Ti4AsTe4 (#12)
functional: ML-r²SCAN+rVV10
ħω_p (intraband, unscreened): 1.9 eV

Li3WN3 (#9)
functional: ML-r²SCAN
r2SCAN Eg w/o SOC: 2.9 eV

Hf2HgLi (#194)
functional: ML-r²SCAN
total magnetic moment per atom: 0.00 Bohr magnetons per atom

MgHf2Se (#123)
functional: ML-r²SCAN
total DOS at the Fermi energy: 0.56 per eV per atom

Mg3Ru3Ag2B (P-62m)
functional: ML-r²SCAN
minimum reflectance of the dip: 48 %

Sr2ScAsO6 (Fm-3m)
functional: ML-r²SCAN+U
ZPE: 64 meV per atom

Zr3CoMnAgIn3 (#164)
functional: ML-r²SCAN
S-wave velocity VS: 2.5 km s⁻¹

TlRb2HfI8 (#10)
functional: ML-r²SCAN+rVV10
best-axis ρλ: 54 ×10⁻¹⁶ Ω m²

MgV2O4 (P2/m)
functional: ML-r²SCAN and HSE06
refractive index (RI): 2.1

ThAuIn (#216), gold interstitial, growth conditions giving the lowest defect formation energy
functional: ML-r²SCAN with HSE06 band edges
remark: further charges may be stable
E_f(q = +1, EF = E_VBM): 0.4 eV

(101) AgInS2 surface (#122), from the bulk band edges
functional: ML-HSE
electron affinity (EA): 4.9 eV

Sr2PdZn2 (#12)
functional: ML-r²SCAN
electrical resistivity times electron MFP: 22 ×10⁻¹⁶ Ω m²

MgTiCu2S4 (#186)
functional: ML-r²SCAN
volume per atom: 20 Å³/atom

Fm-3m PtSn2(110) on I-42d CuGaSe2(110)
functional: ML-r²SCAN+rVV10
interfacial dipole: -0.3 eV

LiPd2Ge (#225)
functional: ML-r²SCAN
smallest principal value of unscreened ħω_p: 7.0 eV

Tl2GeS2F4 (#12)
functional: ML-r²SCAN+rVV10 shifted to the HSE06 gap
refractive index extrapolated to infinite wavelength: 2.1

LiAg3O4 (#10)
functional: ML-r²SCAN
mass per unit volume: 6.6 g cm⁻³

a-Si23.8Hf11.3Y3.9O30.5N30.5
functional: ML-r²SCAN+rVV10
remark: a learned potential made the glass
mean bond distance: 1.94 Å

Mg7CuNi4Au16 (#6)
functional: ML-r²SCAN
interband part of Im ε(ω) at a photon energy of 3 eV: 9

K2RbScF6 (Fm-3m)
functional: ML-r²SCAN
r2SCAN Eg w/o SOC: 7.2 eV

Nb5Pd4Ru (#123)
functional: ML-r²SCAN
interband part of Im ε(ω) at a photon energy of 2 eV: 25

RuB (C2/m)
functional: ML-r²SCAN
real part of the dielectric constant at a wavelength of 633 nm: 8

Ta5B6(010)/Te2SO7(010) interface
functional: ML-r²SCAN+rVV10
minimum atom–atom distance between film and substrate: 2.0 Å

SrBaCr2O8 (P-3m1)
functional: ML-r²SCAN
effective mass of conduction electrons within the a–b plane: 3 mₑ